Predictions of a model fitted to DFT for materials that may not exist (not calculations).

glassy ZrO2-HfO2-La2O3-MgO (molar ratio 46.3:28.2:13:12.4) by ML-r2SCAN+rVV10 (remark: a learned potential made the glass) → elastic modulus (E) 121 GPa
amorphous Ge50Te32Se18 by ML-r2SCAN+rVV10 (remark: a learned potential made the glass) → elastic modulus (E) 29.9 GPa
glassy Al2O3-SiO2-Na2O (molar ratio 52.5:33.3:14.2) by ML-r2SCAN+rVV10 (remark: a learned potential made the glass) → elastic modulus (E) 100 GPa
amorphous Si66Hf34 oxynitride with 32% N by ML-r2SCAN+rVV10 (remark: a learned potential made the glass) → elastic modulus (E) 125 GPa
glassy Te53As24Ge15Sb8 by ML-r2SCAN+rVV10 (remark: a learned potential made the glass) → elastic modulus (E) 21.3 GPa
amorphous Al77Si14B9 oxynitride with 44% N by ML-r2SCAN+rVV10 (remark: a learned potential made the glass) → elastic modulus (E) 184 GPa
glassy SiO2-Y2O3-Ta2O5 (molar ratio 60.1:28:11.9) by ML-r2SCAN+rVV10 (remark: a learned potential made the glass) → elastic modulus (E) 89 GPa
glassy Ta2O5-BaO (molar ratio 51.5:48.5) by ML-r2SCAN+rVV10 (remark: a learned potential made the glass) → elastic modulus (E) 64 GPa
glassy ZrO2-Nb2O5-HfO2 (molar ratio 59.1:13.6:27.3) by ML-r2SCAN+rVV10 (remark: a learned potential made the glass) → elastic modulus (E) 127 GPa
glassy Si84P12W4 by ML-r2SCAN (remark: a learned potential made the glass; the modulus is about 15% above a fully relaxed glass's) → elastic modulus (E) 99 GPa
amorphous Mg86Nb14 oxide by ML-r2SCAN+rVV10 (remark: a learned potential made the glass) → elastic modulus (E) 122 GPa
glassy Mo52B32N12W4 by ML-r2SCAN (remark: a learned potential made the glass; the modulus is about 15% above a fully relaxed glass's) → elastic modulus (E) 259 GPa